1. orthorhombic Br1 Nd1 O1 (space group Pca2₁): ML-r²SCAN+rVV10 rigidity modulus 30.6 GPa
2. amorphous Ge₂₉Te₆₄S₇: an ML model of a learned potential mass density 5.12 g/cm³
3. Ca2CdB6O12 (space group R-3), (0001) surface, from the bulk band edges: ML-DFT-r2SCAN IP 6.39 eV
4. interface between CuTe and InGaP₂(001): ML-r²SCAN with HSE06 band edges (remark: this method failed a lab check) electron Schottky barrier 0.94 eV
5. Zn0.375Mg0.625S/In0.25Al0.75As0.4375P0.5625 on Al0.9375Ga0.0625As(001): ML-HSE06 + SOC (remark: this method failed a lab check) conduction-band offset (second layer minus the first layer) -0.18 eV
6. triclinic C₂H₄CuN₈Se₂ (space group P1̄): ML-DFT-HSE06 predicted E_g 2.82 eV
7. Li2Mg5HfS8 (space group P-4): ML-DFT-r2SCAN incompressibility 51.8 GPa
8. trigonal Bi5 Fe1 Pd12 V1 Zn5 (space group P3̄1m): ML-DFT-r2SCAN predicted E_g 0.00 eV
9. amorphous As₃₂Sb₁₂Se₅₆: ML-r²SCAN+rVV10 (remark: a learned potential made the glass) mass density 4.67 g/cm³
10. Ca₂GeO₄(010) on CuInS₂(103): ML-r²SCAN+rVV10 with HSE06 band edges valence-band offset (film minus the substrate) -2.71 eV
11. amorphous Hf47Ta8Se45: ML-r²SCAN+rVV10 (remark: a learned potential made the glass) formation energy -0.99 eV/atom
12. ScPt3 on diamond(001): ML-r²SCAN with HSE06 band edges (remark: this method failed a lab check) electron Schottky barrier 4.36 eV
13. (310)-oriented tetragonal Co2 Ni1 Si2 surface (space group P4/mbm): ML-r²SCAN+rVV10 work function φ 4.91 eV
14. monoclinic O2 Zr1 (space group C2/m), vacancy on the Zr sublattice (V_Zr), Δμ at the growth limit of lowest defect ΔH_f: ML-r²SCAN with HSE06 band edges (remark: further charges may be stable) formation energy (E_F = E_g/2) 4.17 eV
15. a-SiO₂ with a largely disordered Pb₃Ru metal gate: ML-DFT-r2SCAN (remark: a learned potential made the glass; this method failed a lab check) gate electrode EWF 3.85 eV
16. monoclinic Ga2 O4 Sr1 (space group P2₁/c), F-on-O substitution (F_O): ML-r²SCAN with HSE06 band edges (remark: further charges may be stable) transition level ε(+/0) measured from the VBM 4.02 eV